About these data: all values are estimated by a machine-learned model of the named method and are neither calculated nor measured. Some random noise has been added.

Based on ML-predicted r2SCAN+rVV10, the work of separation for In(101) deposited over 1.3e15 atoms/cm² of Cl on aluminium diboride-type ScB₂(101̄1) (remark: this method has passed no lab check, and failed one on pairs that react) is estimated at about 1.2 J m-2.
Turning to Ag on Ge's site next to Sr on Si's site in zinc-blende SiGe (F-43m, an ordered alloy), the ML-predicted HSE complex binding energy for neutral defects (positive if bound) amounts to 1.84 eV.
For a defect pair of substitutional H on the O site and a Cl interstitial defect in beta-gallium(III) oxide, the binding energy (positive if they attract) (between neutral defects) expected from ML-predicted HSE is 3.4 eV.
ML-predicted HSE predicts the binding energy (positive if they attract) (between neutral defects) for Zr on Zn's site next to interstitial F in InGaZnO4 (P2/m, an ordered alloy) to be 3.8 eV.
Estimated interfacial work of separation for an interface holding Mn at a dose of 1.3e15 cm^-2 between Cu(111) and In₂O₃(011̄2) (corundum type) (remark: this method failed a lab check: a work of adhesion's change between two substrates) (ML-predicted r2SCAN+rVV10): about 2.5 J m-2.
Note on diamond cubic Si (Fd-3m, No. 227) containing one B atom in an interstitial position attached to the vacancy-dopant cluster CV: attachment energy (one extra neutral interstitial joining a neutral cluster, positive if bound) with ML-predicted HSE is 6.0 eV.
For substitutional Ga located at the Si(001)/Ta₀.₉Nb₀.₁O₂.₅ boundary (remark: an idealized interface; a learned potential made the glass), ML-predicted r²SCAN gives the segregation energy per atom (most stable interface position minus a position inside the semiconductor) as 0.2 eV.
In this work, the complex binding energy for neutral pair from neutral constituents (positive if bound) for Ge on Ga's site next to Se on Sb's site in zinc-blende GaSb (F-43m) at the ML-predicted HSE level is 0.2 eV.
Going by ML-predicted r²SCAN, the interfacial work of separation for the Na(110)-on-B-ended aluminium diboride-type ZrB₂(0001) interface carrying N at a coverage of 1.33 ML (remark: not checked against measurements) should be 1.0 J m-2.
Next is S substituting for Ge at the interface of Ge(111) with an overlayer of Ni₃Si (Cu3Au type) (remark: an idealized interface), where ML-predicted r²SCAN puts the energy of segregation (dopant at the optimal interface site minus dopant in the semiconductor) at -3.1 eV.
For a system consisting of the Al₂O₃/Si(001) heterointerface hosting the Na_i defect (remark: an idealized interface; a learned potential made the glass), the ML-predicted r²SCAN segregation energy is -3.1 eV.
